A fitted model's guesses for known or invented materials (not calculations)

compound & space group & case & method & surface energy [J/m²] \\
\hline
orthorhombic GePRu$_{2}$(001) slab & Pmma & - & ML-r2SCAN & 1.0 \\
K2Hf3Rh9As3P4 & P21/m & (001) surface & ML-r2SCAN+rVV10 & 0.6 \\
AlSe & Cmc21 & (011) surface & ML-r2SCAN+D4 & 0.4 \\
orthorhombic AgBa$_{2}$Sn$_{3}$(001) slab & Fmmm & - & ML-r2SCAN & 0.7 \\
monoclinic Cu$_{2}$HfO$_{6}$Ti(010) slab & Pc & - & ML-r2SCAN & 1.2 \\
Hf2Nb3Cu10Ag5Se20 & P-1 & (011) surface & ML-r2SCAN & 0.3 \\
trigonal Ga$_{2}$Pd$_{2}$RhSe$_{4}$(10$\bar{1}$1) slab & P$\bar{3}$m1 & - & ML-r2SCAN & 0.5 \\
hexagonal B$_{7}$Pt$_{12}$Sr$_{2}$(11$\bar{2}$0) slab & P$\bar{6}$ & - & ML-r2SCAN & 1.3 \\
orthorhombic niobium disilicide(021) slab & Cmcm & - & ML-r2SCAN & 1.8 \\
orthorhombic Fr$_{6}$Rb$_{6}$Se$_{7}$Ti$_{3}$(010) slab & Imm2 & - & ML-r2SCAN & 0.1 \\
rhombohedral BCa$_{2}$Pd$_{6}$(01$\bar{1}$8) slab & R3m & - & ML-r2SCAN & 1.4 \\
rhombohedral Ag$_{17}$Pt$_{9}$Zn(0001) slab & R3m & - & ML-r2SCAN & 1.0 \\
Ba6Sr2RhPt & Fm-3m & (111) surface & ML-r2SCAN & 0.4 \\
Na3LaPu2Te6 & C2/m & (11-2) surface & ML-r2SCAN+rVV10 & 0.5 \\
CaNb2O6 & Pbcn & (110) surface & ML-r2SCAN+U & 1.0 \\
rhombohedral Pd$_{20}$S$_{7}$(11$\bar{2}$0) slab & R$\bar{3}$ & - & ML-r2SCAN & 1.1 \\